Output of a DFT surrogate for known or invented materials.

crystal	space group	case	functional	IP [eV]
BiSeCl (bismuth selenochloride)	Pmmn	(001) surface	ML-r²SCAN+D4	6.7
Al4SiSb2Te	I-42m	(102) surface	ML-r²SCAN+rVV10	5.1
ZnCa3O4	Pmn21	(010) surface	ML-r²SCAN+rVV10	4.2
Be3SiO4	C222	(301) surface	ML-r2SCAN meta-GGA	4.8
In3Bi2Se8I8	Cmmm	(201) surface	ML-r²SCAN+D4	5.8
Ba5Ge2N6	C2/m	(100) surface	ML-r2SCAN meta-GGA	1.7
AgScP2Se6	P-1	(111) surface	ML-r²SCAN+rVV10	5.7
C11H14O2S	P21	(100) surface	ML-r²SCAN+rVV10	5.1